Machine-learning estimates (not first-principles results):

| compound | theory | remark | energy of formation [eV atom⁻¹] |
|---|---|---|---|
| a-Ag16Si38Sb31Te15 (at.%) | ML-r2SCAN+rVV10 | a learned potential made the glass | 0.15 |
| a-(Sc2O3)0.372(Ta2O5)0.281(ZrO2)0.347 | ML-r2SCAN+rVV10 | a learned potential made the glass | -3.49 |
| a-Al0.81Zr0.19O0.669N0.617 | ML-r2SCAN+rVV10 | a learned potential made the glass | -2.34 |
| amorphous Zr48W41Y11 oxide | ML-r2SCAN+rVV10 | a learned potential made the glass | -3.00 |
| amorphous Ga44As7Ge10Se39 | ML-r2SCAN+rVV10 | a learned potential made the glass | -0.39 |
| Co59Nb26Ti8P7 metallic glass (at.%) | ML-r²SCAN | a learned potential made the glass | -0.11 |
| a-(TiO2)0.5(BaO)0.5 | ML-r2SCAN+rVV10 | a learned potential made the glass | -3.35 |
| a-(Ta2O5)0.739(ZrO2)0.198(La2O3)0.063 | ML-r2SCAN+rVV10 | a learned potential made the glass | -3.15 |
| a-(SnO2)0.588(ZrO2)0.282(Al2O3)0.13 | ML-r2SCAN+rVV10 | a learned potential made the glass | -2.52 |
| a-(In2O3)0.266(HfO2)0.418(SnO2)0.316 | ML-r2SCAN+rVV10 | a learned potential made the glass | -2.44 |
| amorphous Ba28.2Hf14.5O57.3 | ML-r2SCAN+rVV10 | a learned potential made the glass | -3.33 |
| a-(In2O3)0.367(MgO)0.561(Y2O3)0.072 | ML-r2SCAN+rVV10 | a learned potential made the glass | -2.35 |
| amorphous Zr38Ti33Si29 oxide | ML-r2SCAN+rVV10 | a learned potential made the glass | -3.32 |
| amorphous Fe61Zr13Si17Ta9 | ML-r²SCAN | a learned potential made the glass | -0.11 |
| Ni49Nb15B36 metallic glass (at.%) | ML-r²SCAN | a learned potential made the glass | -0.24 |
| Ti50Al40C10 metallic glass | ML-r²SCAN | a learned potential made the glass | -0.29 |